ML estimates for real and hypothetical materials

monolayer Bi2Se3 on Sb(0001) was studied in ML-r2SCAN+rVV10, where its unrelaxed work of separation equals 0.29 J/m².

As (0001)/ML BiOI was studied in ML-r2SCAN+rVV10, where its unrelaxed work of separation equals 0.23 J/m².

Ru (10-11)/ML GeSe was studied in ML-r2SCAN+rVV10, where its unrelaxed work of separation equals 3.70 J/m².

Within ML-r2SCAN+rVV10, Au (111)/ML PtS$_{2}$ is found to have a unrelaxed work of separation of 0.74 J/m².

Pb (111)/ML arsenene was studied in ML-r2SCAN+rVV10, where its unrelaxed work of separation equals 0.41 J/m².

V (110)/ML MoSSe (S side down) was studied in ML-r2SCAN+rVV10, where its unrelaxed work of separation equals 2.48 J/m².

NiAl (110)/ML WSSe (S side down) was studied in ML-r2SCAN+rVV10, where its unrelaxed work of separation equals 0.65 J/m².

Zn (0001)/ML GaS was studied in ML-r2SCAN+rVV10, where its unrelaxed work of separation equals 0.32 J/m².

Within ML-r2SCAN+rVV10, TiN (110)/ML α-In$_{2}$Se$_{3}$ (octahedral In down) is found to have a unrelaxed work of separation of 3.06 J/m².

Within ML-r2SCAN+rVV10, NbN (100)/ML h-BN is found to have a unrelaxed work of separation of 0.54 J/m².

Ca$_{2}$N/ML PbI$_{2}$ was studied in ML-r2SCAN+rVV10, where its unrelaxed work of separation equals 2.64 J/m².

Within ML-r2SCAN+rVV10, monolayer WSi2N4 on Ni(110) is found to have a unrelaxed work of separation of 0.76 J/m².

Ni (100)/ML MoSSe (S side down) was studied in ML-r2SCAN+rVV10, where its unrelaxed work of separation equals 1.79 J/m².

monolayer α-In2Se3 (tetrahedral In down) on PtTe2 was studied in ML-r2SCAN+rVV10, where its unrelaxed work of separation equals 0.29 J/m².

Within ML-r2SCAN+rVV10, monolayer MoSSe (S side down) on Y(0001) is found to have a unrelaxed work of separation of 2.52 J/m².

Within ML-r2SCAN+rVV10, monolayer α-In2Se3 (octahedral In down) on 1T-TaS2 is found to have a unrelaxed work of separation of 0.26 J/m².

Within ML-r2SCAN+rVV10, Co (0001)/ML Bi$_{2}$Se$_{3}$ is found to have a unrelaxed work of separation of 1.94 J/m².

Within ML-r2SCAN+rVV10, NiSi$_{2}$ (111)/ML PdS$_{2}$ is found to have a unrelaxed work of separation of 1.06 J/m².

graphite/ML GeS was studied in ML-r2SCAN+rVV10, where its unrelaxed work of separation equals 0.33 J/m².

Ir (111)/ML PdSe$_{2}$ was studied in ML-r2SCAN+rVV10, where its unrelaxed work of separation equals 2.70 J/m².

Ti$_{2}$CCl$_{2}$/ML ZrSe$_{2}$ was studied in ML-r2SCAN+rVV10, where its unrelaxed work of separation equals 0.24 J/m².

Ir (111)/ML α-In$_{2}$Se$_{3}$ (octahedral In down) was studied in ML-r2SCAN+rVV10, where its unrelaxed work of separation equals 1.65 J/m².

Within ML-r2SCAN+rVV10, monolayer SnSe on Co(0001) is found to have a unrelaxed work of separation of 2.30 J/m².

Within ML-r2SCAN+rVV10, Al (110)/ML TiS$_{3}$ is found to have a unrelaxed work of separation of 2.09 J/m².